According to ML-r2SCAN+rVV10 with HSE06 band edges, the Ru4Si3(001)/cesium zirconium chloride (110) contact (remark: this method failed a lab check) has an electron barrier of 0.83 eV. At the ML-r2SCAN+rVV10 with HSE06 band edges level, the TiRu(110)/cubic carbon(100) contact (remark: this method failed a lab check) shows an electron barrier of 4.29 eV. According to ML-r2SCAN+rVV10 with HSE06 band edges, the AlTi4N3(0001)/zinc gallium selenide (100) contact (remark: this method failed a lab check) has an electron barrier of 1.27 eV. According to ML-r2SCAN+rVV10 with HSE06 band edges, the NdZn(110)/neodymium oxysulfide (0001) contact (remark: this method failed a lab check; 4f levels left out) has an electron barrier of 0.69 eV. According to ML-r2SCAN+rVV10 with HSE06 band edges, the hafnium nitride (100)/lanthanum oxysulfide (0001) contact (remark: this method failed a lab check) has an electron barrier of 0.44 eV. At the ML-r2SCAN+rVV10 with HSE06 band edges level, the tungsten mononitride (0001)/calcium telluride (100) contact (remark: this method failed a lab check) shows an electron barrier of 0.30 eV. At the ML-r2SCAN+rVV10 with HSE06 band edges level, the nickel germanide (001)/strontium oxide (100) contact, fit 2 (remark: this method failed a lab check) shows an electron barrier of 1.67 eV. At the ML-r2SCAN+rVV10 with HSE06 band edges level, the Mo3Ge(111)/ErNiSb(110) contact (remark: this method failed a lab check; 4f levels left out) shows an electron barrier of 0.24 eV. At the ML-r2SCAN+rVV10 with HSE06 band edges level, the aluminum(110)/antimony selenide (101) contact, fit 2 (remark: this method failed a lab check) shows an electron barrier of 0.32 eV. At the ML-r2SCAN+rVV10 with HSE06 band edges level, the VNi3(001)/magnesium tantalate (101) contact (remark: this method failed a lab check) shows an electron barrier of 0.66 eV. At the ML-r2SCAN+rVV10 with HSE06 band edges level, the lanthanum bismuthide (100)/silica(101) (I-42d) contact (remark: this method failed a lab check) shows an electron barrier of 2.71 eV. According to ML-r2SCAN+rVV10 with HSE06 band edges, the silver(110)/tin tungstate (010) contact (remark: this method failed a lab check) has an electron barrier of 0.13 eV. At the ML-r2SCAN+rVV10 with HSE06 band edges level, the trimolybdenum silicide (100)/zirconium silicate (110) contact (remark: this method failed a lab check) shows an electron barrier of 1.57 eV. According to ML-r2SCAN+rVV10 with HSE06 band edges, the dinickel silicide (100)/barium fluoride (111) contact (remark: this method failed a lab check) has an electron barrier of 2.81 eV. According to ML-r2SCAN+rVV10 with HSE06 band edges, Cmcm NbB(010) on R-3c Al2O3(11-23) (remark: this method failed a lab check) has an electron barrier of 3.41 eV. At the ML-r2SCAN+rVV10 with HSE06 band edges level, the Zr5Te4(110)/gadolinium oxide (110) contact (remark: this method failed a lab check; 4f levels left out) shows an electron barrier of 1.19 eV. According to ML-r2SCAN+rVV10 with HSE06 band edges, the Ti2AlN(10-10)/IGZO(11-20) contact (remark: this method failed a lab check) has an electron barrier of -0.16 eV. At the ML-r2SCAN+rVV10 with HSE06 band edges level, Pm-3m NdMg(110) on Pn-3m Cu2O(110) (remark: this method failed a lab check; 4f levels left out) shows an electron barrier of 0.44 eV. According to ML-r2SCAN+rVV10 with HSE06 band edges, the lanthanum dihydride (111)/KSnAs(10-10) contact (remark: this method failed a lab check) has an electron barrier of 0.57 eV. According to ML-r2SCAN+rVV10 with HSE06 band edges, the zirconium monotelluride (10-11)/magnesium oxide (100) contact (remark: this method failed a lab check) has an electron barrier of 1.94 eV. According to ML-r2SCAN+rVV10 with HSE06 band edges, P213 CoSi(100) on Fm-3m NaBr(100) (remark: this method failed a lab check) has an electron barrier of 1.91 eV. At the ML-r2SCAN+rVV10 with HSE06 band edges level, P4/mmm MnPd(001) on F-43m SiC(110), fit 2 (remark: this method failed a lab check) shows an electron barrier of 0.66 eV. According to ML-r2SCAN+rVV10 with HSE06 band edges, the hexagonal niobium nitride (10-10)/boron arsenide (110) contact (remark: this method failed a lab check) has an electron barrier of 1.11 eV. According to ML-r2SCAN+rVV10 with HSE06 band edges, P6/mmm LaCu2(10-11) on Fd-3m ZnGa2O4(110) (remark: this method failed a lab check) has an electron barrier of 0.50 eV. At the ML-r2SCAN+rVV10 with HSE06 band edges level, P213 RhSi(110) on Pnma SrSnO3(010) (remark: this method failed a lab check) shows an electron barrier of 0.46 eV. According to ML-r2SCAN+rVV10 with HSE06 band edges, Fm-3m Ca(100) on P4/nbm BaAl2Te4(100) (remark: this method failed a lab check) has an electron barrier of 0.01 eV. At the ML-r2SCAN+rVV10 with HSE06 band edges level, P-6m2 MoP(10-10) on F-43m CdSe(100) (remark: this method failed a lab check) shows an electron barrier of 0.31 eV. At the ML-r2SCAN+rVV10 with HSE06 band edges level, the iron(110)/neodymium diselenide (100) contact (remark: this method failed a lab check; 4f levels left out) shows an electron barrier of -0.23 eV. According to ML-r2SCAN+rVV10 with HSE06 band edges, the molybdenum disilicide (001)/copper antimony disulfide (001) contact (remark: this method failed a lab check) has an electron barrier of 0.61 eV. According to ML-r2SCAN+rVV10 with HSE06 band edges, P63/mmc MnBi(10-10) on I4mm Pb2ZrTiO6(110) [perovskite (100)] (remark: this method failed a lab check) has an electron barrier of 1.11 eV. According to ML-r2SCAN+rVV10 with HSE06 band edges, the scandium antimonide (100)/In4Sn3O12(001) contact (remark: this method failed a lab check) has an electron barrier of -0.52 eV. At the ML-r2SCAN+rVV10 with HSE06 band edges level, the Nb3Pt(110)/Ag2BaGeS4(100) contact, fit 2 (remark: this method failed a lab check) shows an electron barrier of 1.01 eV.